Surrogate-model predictions

Compound  Space group  System  Functional  Remark  Result
cubic Sc2O3  Ia-3  Fe on Sc's site next to N on O's site  ML-HSE06  shallow levels aren't counted  transition level below conduction band (+4/+3) 4.73 eV
HfZrO4  Pc  Cr migration by the interstitial mechanism, ordered ferroelectric, charge +3  ML-predicted HSE06  -  migration energy 2.71 eV
silicon  -  phosphorus at a silicon site next to a chromium interstitial  ML-HSE06  shallow levels aren't counted  ε(+2/+1) above the valence band maximum 0.57 eV
monoclinic HfO2  -  Sr_Hf-Na_i complex  surrogate HSE06  shallow levels aren't counted  +1/-1 level, VBM-referenced 1.05 eV
orthorhombic Si2N2O  -  sulfur substituting for nitrogen paired with substitutional selenium on the nitrogen sublattice  ML-HSE06  -  fixed-charge binding energy (q = 0) 1.05 eV
argutite (GeO2)  -  complex of Y in place of one Ge atom and a Cl interstitial  surrogate HSE06  shallow levels aren't counted  transition level above valence band (0/-2) 3.31 eV
alpha-quartz SiO2  -  Li on Si's site next to P on Si's site  ML-HSE06  -  stabilization energy of the pair in Li_Si(-1) + P_Si(+1) → Li_Si–P_Si(0) 2.06 eV
β-Si3N4  -  interstitial Mn adjacent to substitutional Ta on the Si site  estimated HSE06  shallow levels aren't counted  ε(+1/0) referenced to the valence band edge 3.35 eV